Values estimated by a neural network for possibly hypothetical materials (not simulated directly).

rhombohedral Sr3P2O8(0001)/orthorhombic SrN6(113) stack by ML-r2SCAN+rVV10 with HSE06 band edges -> valence band step from SrN6 to Sr3P2O8 0.05 eV
Fm-3m BaO(100) on P-4m2 Ga2AsP(100) [zincblende (110)] by ML-r2SCAN+rVV10 with HSE06 band edges -> valence band step from Ga2AsP to BaO -1.41 eV
orthorhombic barium iodide (100)/cubic boron nitride (100) stack by ML-r2SCAN+rVV10 with HSE06 band edges -> valence band step from BN to BaI2 0.29 eV
F-43m InAs(110) on Fd-3m Si(110) by ML-r2SCAN+rVV10 with HSE06 band edges -> valence band step from Si to InAs -0.17 eV
cubic hafnium oxide (110)/triclinic magnesium pyrovanadate (001) stack by ML-r2SCAN+rVV10 with HSE06 band edges -> valence band step from Mg2V2O7 to HfO2 0.96 eV
cubic silicon(111)/cubic cesium hexachloroplatinate (111) stack by ML-r2SCAN+rVV10 with HSE06 band edges -> valence band step from Cs2PtCl6 to Si 1.65 eV
orthorhombic calcium titanate (010)/orthorhombic Bi2MoO6(110) stack by ML-r2SCAN+rVV10 with HSE06 band edges -> valence band step from Bi2MoO6 to CaTiO3 -0.20 eV
orthorhombic Pb2OClF(111)/tetragonal calcium molybdate (001) stack by ML-r2SCAN+rVV10 with HSE06 band edges -> valence band step from CaMoO4 to Pb2OClF 1.77 eV
F-43m ZnS(111)A on R-3 BiI3(0001), fit 2 by ML-r2SCAN+rVV10 with HSE06 band edges -> valence band step from BiI3 to ZnS 0.97 eV
trigonal AgScSe2(0001)/monoclinic AsS2(100) stack by ML-r2SCAN+rVV10 with HSE06 band edges -> valence band step from AsS2 to AgScSe2 1.42 eV
tetragonal zirconia(001)/cubic ScAuSn(100) stack by ML-r2SCAN+rVV10 with HSE06 band edges -> valence band step from ScAuSn to ZrO2 -4.94 eV
hexagonal boron nitride (0001)/rhombohedral strontium uranate (01-12) stack, fit 3 by ML-r2SCAN+rVV10 with HSE06 band edges -> valence band step from SrUO4 to BN 1.14 eV
orthorhombic indium vanadate (011)/orthorhombic Ca3Ti2O7(110) stack, fit 3 by ML-r2SCAN+rVV10 with HSE06 band edges -> valence band step from Ca3Ti2O7 to InVO4 -0.82 eV
Fm-3m Cs2TeBr6(111) on R-3m RbLaO2(0001) by ML-r2SCAN+rVV10 with HSE06 band edges -> valence band step from RbLaO2 to Cs2TeBr6 -1.54 eV
tetragonal mercuric iodide (001)/cubic beryllium selenide (110) stack by ML-r2SCAN+rVV10 with HSE06 band edges -> valence band step from BeSe to HgI2 0.09 eV
tetragonal tin(IV) fluoride (001)/rhombohedral KNdS2(0001) stack by ML-r2SCAN+rVV10 with HSE06 band edges (remark: 4f levels left out) -> valence band step from KNdS2 to SnF4 -5.16 eV